Estimated by a model fitted to DFT

- monoclinic HfO2 in P21/c, La on Hf's site next to interstitial vanadium (V, which isn't a vacancy): estimated HSE06 (remark: shallow levels aren't counted) transition level below conduction band (-1/-2) 0.56 eV